ML estimates for materials that may not exist:

At the ML-r²SCAN+rVV10 level, cubic BaF2 (111)/orthorhombic FeP2 (001) (remark: this method failed a lab check) shows a work of separation of 0.61 J/m2.
At the ML-r²SCAN+rVV10 level, orthorhombic BaTiO3 (010)/cubic TaC (100) (remark: this method failed a lab check) shows a work of separation of 1.39 J/m2.
At the ML-r²SCAN+rVV10 level, CsCl-type LiTl (110)/tetragonal CaHI (001) (remark: this method failed a lab check) shows a work of separation of 0.24 J/m2.
At the ML-r²SCAN+rVV10 level, delafossite PtCoO2 (01-12)/tetragonal NbAs (101), fit 3 (remark: this method failed a lab check) shows a work of separation of 2.38 J/m2.
According to ML-r²SCAN+rVV10, Fm-3m ErAs(100) on F-43m BAs(100) (remark: this method failed a lab check) has a work of separation of 1.32 J/m2.
According to ML-r²SCAN+rVV10, cubic ErSb (100)/cubic Cu3TaS4 (100) (remark: this method failed a lab check) has a work of separation of 0.87 J/m2.
At the ML-r²SCAN+rVV10 level, orthorhombic TiGe2 (111)/orthorhombic GeS (100) (remark: this method failed a lab check) shows a work of separation of 0.47 J/m2.
At the ML-r²SCAN+rVV10 level, tetragonal Ba2SnO4 (001)/trigonal CaMg2N2 (0001) (remark: this method failed a lab check) shows a work of separation of 0.76 J/m2.